Estimated by a model fitted to DFT

The complex formed by a copper interstitial and a nitrogen interstitial in monoclinic hafnia was studied in ML-predicted DFT-HSE06 (remark: shallow levels aren't counted), where its ε(4+/3+) − E_v equals 1.49 eV.
Within ML-estimated DFT-HSE06, the complex formed by an arsenic substitutional on indium and a hafnium substitutional on indium in InGaZnO₄ (IGZO) [#10] (modeled as an ordered alloy) (remark: shallow levels aren't counted) is found to have an ε(3+/1+) − E_v of 2.21 eV.
The complex formed by a scandium substitutional on zirconium and an oxygen interstitial in monoclinic zirconium dioxide was studied in estimated DFT-HSE06 (remark: shallow levels aren't counted), where its ε(1-/3-) − E_v equals 2.68 eV.
Within ML-predicted DFT-HSE06, the complex formed by a lithium substitutional on silicon and a copper interstitial in α-quartz silicon dioxide (remark: shallow levels aren't counted) is found to have an ε(0/1-) − E_v of 2.99 eV.
The complex formed by a hafnium substitutional on gallium and a vanadium interstitial in GaN (gallium(III) nitride) was studied in ML-estimated DFT-HSE06 (remark: shallow levels aren't counted), where its ε(2+/1+) − E_v equals 2.29 eV.
The complex formed by an iron substitutional on silicon and a phosphorus substitutional on silicon in HfSiO₄ (hafnium orthosilicate) [#141] was studied in ML-predicted DFT-HSE06 (remark: shallow levels aren't counted), where its ε(3+/2+) − E_v equals 0.16 eV.
Within estimated DFT-HSE06, Be on Hf's site next to interstitial Zr in HfZrO4 [Pc] (an ordered alloy) (remark: shallow levels aren't counted) is found to have an ε(3+/2+) − E_v of 0.4 eV.
Within estimated DFT-HSE06, the complex formed by a gallium substitutional on phosphorus and a manganese substitutional on indium in InP (indium(III) phosphide) (remark: shallow levels aren't counted) is found to have an ε(0/1-) − E_v of 1 eV.
Within surrogate DFT-HSE06, Mg on Mo's site next to Ti on Mo's site in 2H-MoS2 [P63/mmc] (remark: shallow levels aren't counted) is found to have an ε(1-/2-) − E_v of 0.72 eV.
Within ML-predicted DFT-HSE06, the complex formed by a carbon substitutional on silicon and a cadmium substitutional on silicon in sinoite (disilicon dinitride oxide) (remark: shallow levels aren't counted) is found to have an ε(2-/4-) − E_v of 6.29 eV.
The complex formed by a carbon substitutional on nitrogen and a calcium substitutional on silicon in beta-silicon nitride was studied in estimated DFT-HSE06 (remark: shallow levels aren't counted), where its ε(2+/1+) − E_v equals 0.76 eV.
Interstitial Cu next to interstitial H in MgO [Fm-3m] was studied in ML-predicted DFT-HSE06 (remark: shallow levels aren't counted), where its ε(0/2-) − E_v equals 6.39 eV.
Within estimated DFT-HSE06, the complex formed by an oxygen vacancy and a chromium interstitial in alpha-aluminum oxide (remark: shallow levels aren't counted) is found to have an ε(5+/4+) − E_v of 0.93 eV.
Within surrogate DFT-HSE06, Se on Si's site next to interstitial Li in diamond cubic Si [Fd-3m] (remark: shallow levels aren't counted) is found to have an ε(1+/0) − E_v of 1.09 eV.
Within ML-predicted DFT-HSE06, Cl on N's site next to Hf on Al's site in wurtzite AlN [P63mc] (remark: shallow levels aren't counted) is found to have an ε(0/1-) − E_v of 5.37 eV.
Ge on Ga's site next to La on Ga's site in beta-Ga2O3 [C2/m] was studied in estimated DFT-HSE06 (remark: shallow levels aren't counted), where its ε(2+/1+) − E_v equals 0.32 eV.
Within ML-estimated DFT-HSE06, the complex formed by an arsenic substitutional on zinc and a chromium interstitial in zinc-blende ZnS (remark: shallow levels aren't counted) is found to have an ε(1+/0) − E_v of 1.79 eV.
The complex formed by a copper substitutional on germanium and a molybdenum substitutional on germanium in rutile germania [#136] was studied in surrogate DFT-HSE06 (remark: shallow levels aren't counted), where its ε(1-/2-) − E_v equals 3.19 eV.
The complex formed by a hafnium substitutional on carbon and a silicon-on-carbon antisite in 4H-silicon carbide [#186] was studied in ML-estimated DFT-HSE06 (remark: shallow levels aren't counted), where its ε(2+/1+) − E_v equals 1.04 eV.
Within ML-estimated DFT-HSE06, the complex formed by a molybdenum substitutional on gallium and a fluorine interstitial in GaP (gallium(III) phosphide) (remark: shallow levels aren't counted) is found to have an ε(1+/0) − E_v of 0.63 eV.
The complex formed by a boron-on-arsenic antisite and a lanthanum substitutional on boron in cubic boron arsenide [#216] was studied in surrogate DFT-HSE06 (remark: shallow levels aren't counted), where its ε(0/1-) − E_v equals 0.67 eV.
Within estimated DFT-HSE06, the complex formed by a boron substitutional on gallium and a tungsten substitutional on gallium in GaAs (gallium(III) arsenide) (remark: shallow levels aren't counted) is found to have an ε(3+/2+) − E_v of 0.15 eV.
Within ML-DFT-HSE06, the complex formed by a nitrogen substitutional on oxygen and a selenium substitutional on oxygen in C-type scandia (remark: shallow levels aren't counted) is found to have an ε(1+/1-) − E_v of 2.67 eV.
The complex formed by a carbon substitutional on oxygen and an oxygen vacancy in hexagonal lanthana was studied in surrogate DFT-HSE06 (remark: shallow levels aren't counted), where its ε(6+/4+) − E_v equals 2.65 eV.